Compound, Space group, Functional, Remark, Result
VTe2/ML BiOI, -, ML-r2SCAN+rVV10 with HSE06 band edges, this method failed a lab check, electron barrier 0.0 eV
PbZnO2, P-3m1, ML-r2SCAN, -, hole mass 1.6 m_e